Machine-learning estimates for materials that may not exist:

CrO2(100) (P4_2/mnm) deposited on SrTiO3(100) (Pm-3m) / ML-r2SCAN+rVV10 with HSE06 band edges (remark: this method failed a lab check) / electron barrier: 1.9 eV
Nb2OF5 (space group I4/mmm) / ML-PBEsol / bulk modulus: 117 GPa
LiBaUTe3 (space group P-31m) / ML-r²SCAN / shear modulus: 19 GPa
Zr4Cu8NiIr3 (space group P4/mmm) / ML-r²SCAN / resistivity at 300 K: 27 μΩ cm
Ca2Hf2N3 (space group R-3m), (01-12) surface / ML-r²SCAN / work function: 2.6 eV
MnPt7Zn4 (space group P-1) / ML-r²SCAN / plasma frequency: 3.5 eV
CaTcO4 (space group I4_1/a) / ML-r²SCAN / electronic permittivity: 4.8
La2C (space group Cmce), (111) surface / ML-RPBE / adsorption energy of H by RPBE: -0.8 eV
Na3Zn3Si3As7 (space group I-42d) / ML-r2SCAN+rVV10 / bulk modulus: 53 GPa
(100) Hg5Se4S surface (space group Cmc2_1) / ML-r²SCAN / surface energy: 0.1 J/m²
MgSn2O5 (space group Cmcm), hydrogen interstitial defect / ML-DD-RSH-CAM (remark: further charges may be stable) / transition level above valence band (+1/0): 5.2 eV
GaGeAs2 (space group Cm), Ge and As on each other's sites, charge: 0 / ML-r²SCAN / energy to exchange two nearby atoms: 0.5 eV
Zn3Ca4O7 (space group Immm), lanthanum substituting for calcium, growth conditions giving the lowest defect formation energy / ML-r2SCAN with HSE06 band edges (remark: further charges may be stable) / formation energy with Fermi level in mid gap: -0.1 eV
a-Te80Si9Se6Ga5 / ML-r2SCAN+D3 (remark: a learned potential made the glass) / formation energy: 0.0 eV/atom
ZrTiS4 (space group Pmm2) / ML-r²SCAN (remark: without LO-TO splitting) / top optical phonon: 364 cm⁻¹
amorphous SiO2/HfO2 gate stack with 75% Nb–25% Zr oxide dipole layer / ML-r²SCAN (remark: a learned potential made the glass; this method failed a lab check; the HfO2 is largely crystalline) / threshold shift: -0.16 V